Surrogate-model predictions for known or invented materials (not first-principles results)

When the crystalline TiW/Al2O3 interface is calculated with ML-r2SCAN (remark: a learned potential made the glass; this method failed a lab check), the eWF is 4.06 eV.

When monoclinic Ca3CoGaO6 (#15) is calculated with ML-r²SCAN+U, the effective mass of electrons is 9.1 mₑ.

We ran ML-r2SCAN on amorphous SiO2/HfO2 with an oxide layer of 75% Sn and 25% P (remark: a learned potential made the glass; this method failed a lab check; the HfO2 is largely crystalline) and found that its threshold-voltage change (ΔVTH) is -0.159 V.

We ran ML-r²SCAN with hybrid band edges on Al0.8Si0.2O1.6 on an InGaAs2 substrate (remark: a learned potential made the glass; this method failed a lab check) and found that its conduction band offset (Al0.8Si0.2O1.6 relative to InGaAs2) is 3.46 eV.

We ran ML-HSE06 on the (110) surface of Zn2SPo (I-42d) (from the bulk band edges) and found that its VBM depth below vacuum is 5.41 eV.

When amorphous SiO2/HfO2 with an oxide layer of 50% Gd and 50% Ta is calculated with ML-r2SCAN (remark: a learned potential made the glass; this method failed a lab check; the HfO2 is largely crystalline), the threshold-voltage change (ΔVTH) is -0.209 V.

When the ZnTe/HgxCd1−xSe (x = 0.1875) interface, strained to GaSb (001) is calculated with ML-HSE06 + spin-orbit coupling (remark: this method failed a lab check), the conduction band offset ΔEc (positive if lower in ZnTe) is -1.55 eV.

When trigonal CuGeSb20S9 (#143) is calculated with ML-r²SCAN+rVV10, the shear modulus is 12.7 GPa.

We ran ML-PBEsol on Al3Zn6Fe3AgPt5W6 (P4/mmm) and found that its enthalpy of formation is -0.27 eV per atom.

We ran ML-r2SCAN on tetragonal Ca4Mg3Ga (#123) and found that its shear modulus is 18.2 GPa.

When the (10-14) surface of Hf3ScNb2SiN3 (R-3m) is calculated with ML-r2SCAN, the E_surf is 2.00 J/m^2.

We ran ML-r²SCAN with HSE06's shift on amorphous Al75Y25 oxynitride with 22% N (remark: a learned potential made the glass; this method failed a lab check) and found that its estimated Eg (Tauc) is 4.62 eV.

We ran ML-r2SCAN on tetragonal CuMgF4 (#140) (remark: without LO-TO splitting) and found that its ω_max(Γ) is 553 cm^-1.

We ran ML-r2SCAN on InAs (110) contacted by CuTe and found that its energy per unit interface area is 0.38 J/m^2.

When a NbN (100) contact to 1L-WSi2N4 is calculated with ML-r²SCAN+rVV10, the unrelaxed interfacial cleavage energy is 0.57 J/m^2.

We ran ML-r2SCAN on a-Ti–Zr–Hf (68 at.% Ti, 27 at.% Zr and 5 at.% Hf) (remark: a learned potential made the glass) and found that its mass per unit volume is 5.72 g/cm^3.